Neural-network predictions for materials that may not exist (not calculations)

[ML-PBEsol+U] monoclinic Ni2Pt2O7 in Pc, monoclinic: static k value = 21.1
[ML-r²SCAN] monoclinic LaGdY6O12 in C2/m, monoclinic: static k value = 14.2
[ML-r²SCAN] monoclinic AgSc(SO4)2 in C2/m, monoclinic: static k value = 9.1
[ML-r²SCAN] triclinic NaLi7Ti16O36 in P1, triclinic: static k value = 28.6
[ML-r²SCAN and r²SCAN+rVV10] monoclinic CsTb2SmGeSe3O4 in P21, monoclinic: static k value = 12.1
[ML-r²SCANh] Be2GeS4 in I-4: static k value = 7.8
[ML-r²SCAN and r²SCAN+rVV10] orthorhombic HfGeTe4 in Cmc21, orthorhombic: static k value = 16.7
[ML-HSEsol] CdHgP4 in P41: static k value = 12.9
[ML-r²SCAN] BaMn6Ge2O13 in Cm: static k value = 14.5
[ML-r²SCAN+U, with HSE06's ε∞] La3Zr6SiNi2O23 in P-1: static k value = 20.9
[ML-r²SCAN and r²SCAN+rVV10] orthorhombic Rb2Sb3 in Fmmm, orthorhombic: static k value = 9.5
[ML-r²SCAN] tetragonal Ca3SnO5 in P4/ncc, tetragonal: static k value = 12.3
[ML-PBEsol+U] tetragonal AmOI in P4/nmm, tetragonal: static k value = 14.5
[ML-r²SCAN] tetragonal RbLiMg2O3 in P42/mnm, tetragonal: static k value = 8.5
[ML-r²SCAN] monoclinic Er2Al3N5 in P2/m, monoclinic: static k value = 20.2
[ML-r²SCAN+U and HSE06] trigonal BaMgNiI6 in P-31c, trigonal: static k value = 8.3
[ML-r²SCAN] monoclinic La2CdPdO6 in P21/c, monoclinic: static k value = 21.6
[ML-r²SCAN and r²SCAN+rVV10] monoclinic Fr2CdAs6S11 in P2/m, monoclinic: static k value = 11.5
[ML-r²SCAN] monoclinic CaSO3 in P21/c, monoclinic: static k value = 7.9
[ML-r²SCAN and r²SCAN+rVV10] orthorhombic Rb4BaI6 in Pbam, orthorhombic: static k value = 5.79
[ML-r²SCAN and r²SCAN+rVV10] monoclinic Tl6Te8Pb5 in C2/c, monoclinic: static k value = 82
[ML-HSEsol] orthorhombic CaI2F4 in Imma, orthorhombic: static k value = 9.5
[ML-r²SCAN] orthorhombic Ba2CaO3 in Fddd, orthorhombic: static k value = 39.1
[ML-r²SCAN+U] tetragonal Ac6MnCr3Fe5O22 in P4/mmm, tetragonal: static k value = 31.4
[ML-r²SCAN and r²SCAN+rVV10] monoclinic InSiS3 in C2/m, monoclinic: static k value = 13.9
[ML-r²SCAN] CdSn4B2Se7S4 in Amm2: static k value = 19.3
[ML-r²SCAN and r²SCAN+rVV10] monoclinic Y4TiF16 in P21, monoclinic: static k value = 8.8
[ML-r²SCAN] TbGaO3 in Pnma: static k value = 18.5
[ML-r²SCAN and HSE06] monoclinic Pb2O3 in P2/m, monoclinic: static k value = 21.6
[ML-r²SCAN and r²SCAN+rVV10] orthorhombic Sr2MgHfS5 in Cmc21, orthorhombic: static k value = 22.4
[ML-r²SCAN and HSE06] monoclinic BrSnTeO6 in C2/c, monoclinic: static k value = 13.9
[ML-PBEsol+U] orthorhombic BaRaVCrP4O15 in Amm2, orthorhombic: static k value = 9.1